Estimates, from a fitted model

Columns: ML-estimated work function Φ [eV]; ML-estimated energy of formation [eV/atom]; ML-estimated bulk modulus [GPa]; ML-estimated melting point [K]
Eu2IN: 2.84, -1.5, 45, 1500
Al1 Ga1 O4 Zn1: 5.00, -2.6, 200, 2000
Ag0.9Ge0.1: 4.35, 0.02, 100, 1000
N1 Rh1: 5.23, 0.08, 290, 1700
Sc3 Se4: 3.95, -1.9, 66, 1900
PbBi0.96Sb1.04Te4: 5.06, -0.21, 39, 870
C1 Cu1 Ge1 O1: 4.80, -0.32, 36, 960
La1.6Sr1.4Mn2O7: 3.88, -3.0, 140, 2000
Br1 In1 S1: 5.15, -0.9, 21, 940
La3LuO: 3.26, -1.3, 57, 1600
Ca1 H5 I3 N2 Sn1: 4.61, -0.67, 14, 650
Sc1 Ta3: 3.78, 0.01, 140, 2200
B5 Ce2: 2.12, -0.66, 140, 2500
rhombohedral C6 La1 (space group R-3m): 3.22, -0.12, 130, 2300
Bi2 Fe4 Hg1 Te10: 4.91, -0.18, 35, 950
Si1 Zn5: 4.31, 0.00, 80, 660
I22 Pb2 Te3 Tl6: 5.05, -0.39, 15, 630
PbH6CNF3: 4.83, -1.0, 21, 460
Tb0.58Y0.42RhIn5: 4.07, -0.51, 78, 1400
La0.13Pt0.87B6: 4.93, -0.22, 220, 2100
cubic Bi0.1Si0.9 (space group Im-3m): 4.56, 0.08, 80, 1100
Cs2 I6 S1: 4.84, -0.74, 12, 740
La0.97Ba0.03MnO3: 4.24, -3.0, 130, 2000
P0.98Sb0.02: 4.42, -0.01, 25, 860